# Estimates from a network trained on simulations for materials that may not exist (not simulated directly)

K3O9S3Sb7 (space group P6_3), Sb-site vacancy, at the allowed chemical potentials that minimize its formation energy | ML-r2SCAN with HSE06 band edges (remark: further charges may be stable) | formation energy (E_F = E_g/2) 1.98 eV
Sn (space group Fd-3m), dilute Ge solute | ML-r2SCAN | solution energy referenced to the solute's elemental chemical potential 0.32 eV
Rh, dilute Al solute | ML-r2SCAN | solution energy referenced to the solute's elemental chemical potential -2.01 eV
BaSn(AsO4)2 (space group C2/m) | ML-r2SCAN | ε_s 10.4
Si0.81Zr0.12W0.07O2.07 glass | ML-r2SCAN with HSE06's shift (remark: a learned potential made the glass; this method failed a lab check) | predicted Tauc band gap 5.30 eV
GePSc2(010) surface (space group Cmmm) | ML-RPBE | ΔE_CO* (RPBE) -0.65 eV
Y3SbTe6 (space group C2/m) | ML-r2SCAN+rVV10 (remark: without LO-TO splitting) | highest phonon wavenumber at q = 0 (without LO–TO splitting) 184 cm-1
AgCl7Fr2 (space group I4/mmm) | ML-r2SCAN+rVV10 | m_h 1.27 m_0
amorphous SiO2/HfO2 interface modified by an oxide layer of 75 at.% Th and 25 at.% Mg on a cation basis | ML-r2SCAN (remark: a learned potential made the glass; this method failed a lab check; the HfO2 is largely crystalline) | ΔV_th -0.387 V
GeAsSe(001)/K2SO4(010) interface | ML-r2SCAN+rVV10 (remark: this method failed a lab check) | interfacial work of separation 0.22 J/m^2
SiSe2(010)/InGaO3(11-20) | ML-r2SCAN+rVV10 with HSE06 band edges | hole barrier from the film into the substrate 0.27 eV
Y4Ni3Ag (space group Pmm2), (311) surface | ML-r2SCAN | surface energy γ 1.13 J/m^2
4H-SiC(000-1) covered by ZrRuSi | ML-r2SCAN with HSE06 band edges (remark: this method failed a lab check) | electron Schottky barrier 1.38 eV
junction between In0.125Ga0.875As and In0.125Al0.875P, strained to In0.625Ga0.375As (001) | ML-HSE06+SOC (remark: this method failed a lab check) | hole barrier from the first layer into the second layer 0.68 eV
La3Al8C8 (space group P-3m1), (0001) surface | ML-r2SCAN | WF 2.31 eV
BaMo4O8(PO4)2 (space group I-42m), N on O's site, in the growth that favours it most | ML-r2SCAN with HSE06 band edges (remark: further charges may be stable) | formation energy (E_F = E_g/2) 1.96 eV
junction between Ba0.5Sr0.5ZrO3 and NaNbO3, strained to Ba0.5Ca0.5SnO3 (001) | an ML model of a dielectric-dependent hybrid+SOC (remark: this method failed a lab check) | electron barrier from the first layer into the second layer -1.90 eV
ZrU2Br6 (space group P-1), (03-1) surface | ML-r2SCAN+rVV10 | surface energy γ 0.25 J/m^2
Ga5As3Te3 (space group Pmm2), Al on Ga's site, in the growth that favours it most | ML-r2SCAN with HSE06 band edges (remark: further charges may be stable) | formation energy (E_F = E_g/2) 0.04 eV
amorphous Hf55Y30La11Si4 oxide | ML-r2SCAN+rVV10 (remark: a learned potential made the glass) | energy of formation ΔE_f -3.77 eV atom⁻¹
Rh(111) on top of YAlO3(001) | ML-r2SCAN+rVV10 with HSE06 band edges | electron Schottky barrier 3.87 eV
Ba2Al7Si (space group P-4m2) | ML-r2SCAN | enthalpy of formation -0.26 eV atom⁻¹
O8SbTeV2 (space group P4_1) | ML-r2SCAN | high-frequency relative permittivity 6.05
AgGa5Te8 (space group P-42m) | ML-r2SCAN+rVV10 (remark: without LO-TO splitting) | highest phonon wavenumber at q = 0 (without LO–TO splitting) 234 cm-1